Properties predicted by machine learning for possibly hypothetical materials (not first-principles results)

Within ML-r2SCAN, the a-HfO2–Ru3Pd interface (remark: a learned potential made the glass; this method failed a lab check) is found to have an effective workfunction Φ_eff of 4.5 eV.

Sb3Ta on amorphous HfO2 was studied in ML-r2SCAN (remark: a learned potential made the glass; this method failed a lab check), where its effective workfunction Φ_eff equals 4.6 eV.

crystalline ZrC on amorphous ZrO2 was studied in ML-r2SCAN (remark: a learned potential made the glass; this method failed a lab check), where its effective workfunction Φ_eff equals 4.4 eV.

Within ML-r2SCAN, the a-ZrO2–MgW interface (remark: a learned potential made the glass; this method failed a lab check) is found to have an effective workfunction Φ_eff of 3.5 eV.

Within ML-r2SCAN, the a-Al2O3–largely disordered AlHf interface (remark: a learned potential made the glass; this method failed a lab check) is found to have an effective workfunction Φ_eff of 3.6 eV.

Ru3Ag on amorphous Al2O3 was studied in ML-r2SCAN (remark: a learned potential made the glass; this method failed a lab check), where its effective workfunction Φ_eff equals 4.2 eV.

Within ML-r2SCAN, the a-HfO2–largely disordered Nb3Pd interface (remark: a learned potential made the glass; this method failed a lab check) is found to have an effective workfunction Φ_eff of 3.9 eV.

the a-HfO2–crystalline Ta3Bi interface was studied in ML-r2SCAN (remark: a learned potential made the glass; this method failed a lab check), where its effective workfunction Φ_eff equals 3.8 eV.